Estimates for ideal, clean interfaces

estimated r2SCAN+rVV10 gives Hf (0001) on top of WSi₂ (110) (remark: this method has passed no lab check, and failed one on pairs that react) an ideal work of separation (W_sep) of 4.53 J m-2.
estimated r2SCAN+rVV10 gives Cd (0001) on top of KCl (001) (remark: this method failed a lab check: a work of adhesion's change between two substrates) an ideal work of separation (W_sep) of 0.28 J m-2.
estimated r2SCAN+rVV10 gives the Nb (100)/PtF₄ (010) interface (remark: this method failed a lab check: work of separation) a separation work of 6.05 J m-2.
estimated r2SCAN+rVV10 gives the TmAu (110)/Rh (111) interface a separation work of 3.98 J m-2.
estimated r2SCAN+rVV10 gives the Ti₆O (0001)/K₂Te (111) interface (remark: this method failed a lab check: work of separation) a separation work of 0.86 J m-2.
estimated r2SCAN+rVV10 predicts that the tetragonal BaTiO₃ (100)/Li₂Te (111) interface has a separation work of 1.01 J m-2.
estimated r2SCAN+rVV10 predicts that the Ta₂N (0001)/BeO (101̄0) interface (remark: this method failed a lab check: work of separation) has a separation work of 1.86 J m-2.
estimated r2SCAN+rVV10 gives Cmcm LaRh(010) on Fm-3m PbSe(110) (remark: this method failed a lab check: work of separation) a separation work of 1.23 J m-2.
estimated r2SCAN+rVV10 predicts that the Sn (100)/InAs (100) interface (remark: this method failed a lab check: work of separation) has a separation work of 0.86 J m-2.
estimated r2SCAN+rVV10 predicts that P6/mmm ZrB2(0001) on Fdd2 PdF4(110) (remark: this method failed a lab check: work of separation) has a separation work of 9.41 J m-2.
estimated r2SCAN+rVV10 gives I4/m Ti4O5(100) on P6/mmm TaB2(10-12) a separation work of 3.4 J m-2.
estimated r2SCAN+rVV10 predicts that the Co₂B (211)/TiN (100) interface has a separation work of 2.23 J m-2.